Estimated by a model fitted to DFT

{"compound": "CsCl-type PrHg(110)/hexagonal TaSi2(10-10) interface", "method": "surrogate r2SCAN+rVV10", "work of separation per unit area [J/m²]": 2.54}
{"compound": "rhombohedral MoS2(0001)/trigonal GaPO4(10-10) interface", "method": "surrogate r2SCAN+rVV10", "work of separation per unit area [J/m²]": 0.18}
{"compound": "cubic PbSe(100)/rhombohedral KLaS2(0001) interface", "method": "surrogate r2SCAN+rVV10", "work of separation per unit area [J/m²]": 0.22}
{"compound": "cubic Ca3SnO(110)/tetragonal CuInSe2(110) interface", "method": "surrogate r2SCAN+rVV10", "work of separation per unit area [J/m²]": 1.31}
{"compound": "hexagonal Zr3Al3C5(0001)/tetragonal Ba2ZnN2(110) interface", "method": "surrogate r2SCAN+rVV10", "remark": "this method failed a lab check: work of separation", "work of separation per unit area [J/m²]": 1.53}
{"compound": "hexagonal La(0001)/L12 ThRh3(111) interface", "method": "surrogate r2SCAN+rVV10", "work of separation per unit area [J/m²]": 3.21}
{"compound": "cubic SrCl2(111)/rhombohedral Th3N4(0001) interface", "method": "surrogate r2SCAN+rVV10", "work of separation per unit area [J/m²]": 0.45}
{"compound": "hexagonal Tm(0001)/tetragonal CuInS2(101) interface", "method": "surrogate r2SCAN+rVV10", "remark": "this method failed a lab check: work of separation", "work of separation per unit area [J/m²]": 2.94}
{"compound": "cubic Si(111)/fluorite ThO2(111) interface", "method": "surrogate r2SCAN+rVV10", "work of separation per unit area [J/m²]": 1.17}
{"compound": "tetragonal CaHI(001)/tetragonal Ga2AsP(100) [zincblende (110)] interface", "method": "surrogate r2SCAN+rVV10", "work of separation per unit area [J/m²]": 0.18}
{"compound": "α-Al(100)/trigonal La2O2S(01-11) interface", "method": "surrogate r2SCAN+rVV10", "remark": "this method failed a lab check: work of separation", "work of separation per unit area [J/m²]": 0.89}
{"compound": "tetragonal MoO2(100)/bcc Li(110) interface", "method": "surrogate r2SCAN+rVV10", "work of separation per unit area [J/m²]": 2.55}
{"compound": "Pm-3m Ti3AlN(110) on Pm-3m SrZrO3(110)", "method": "surrogate r2SCAN+rVV10", "remark": "this method failed a lab check: work of separation", "work of separation per unit area [J/m²]": 2.59}
{"compound": "fcc Pb(100)/1T-PtTe2(0001) interface", "method": "surrogate r2SCAN+rVV10", "work of separation per unit area [J/m²]": 0.64}
{"compound": "hexagonal Ru(0001)/cubic ScB12(111) interface", "method": "surrogate r2SCAN+rVV10", "work of separation per unit area [J/m²]": 5.82}
{"compound": "rock-salt TbN(100)/cubic BN(100) interface", "method": "surrogate r2SCAN+rVV10", "work of separation per unit area [J/m²]": 4.44}
{"compound": "Na(110) coating on Re-ended ReB2(0001) (rhenium diboride type)", "method": "surrogate r2SCAN+rVV10", "remark": "this method has passed no lab check, and failed one on pairs that react", "interface separation energy [J/m²]": 1.47}
{"compound": "rutile RuO2(110)/cubic NaF(100) interface", "method": "surrogate r2SCAN+rVV10", "remark": "this method failed a lab check: work of separation", "work of separation per unit area [J/m²]": 0.67}
{"compound": "Pa-3 PdAs2(100) on P4/mmm TaRu(101)", "method": "surrogate r2SCAN+rVV10", "work of separation per unit area [J/m²]": 3.14}
{"compound": "monoclinic NbAs2(20-1)/tetragonal BaTe2(112) interface", "method": "surrogate r2SCAN+rVV10", "remark": "this method failed a lab check: work of separation", "work of separation per unit area [J/m²]": 1.04}
{"compound": "monoclinic Al2O3(100)/monoclinic CaGa4O7(100) interface", "method": "surrogate r2SCAN+rVV10", "work of separation per unit area [J/m²]": 1.6}
{"compound": "cubic CuCl(100)/tetragonal K2HgO2(001) interface", "method": "surrogate r2SCAN+rVV10", "work of separation per unit area [J/m²]": 0.53}
{"compound": "B2 TiRe(110)/orthorhombic BaGeO3(001) interface", "method": "surrogate r2SCAN+rVV10", "remark": "this method failed a lab check: work of separation", "work of separation per unit area [J/m²]": 1.04}
{"compound": "Pm-3m ZrRh3(111) on Fm-3m Co2MnSn(111)", "method": "surrogate r2SCAN+rVV10", "work of separation per unit area [J/m²]": 4.32}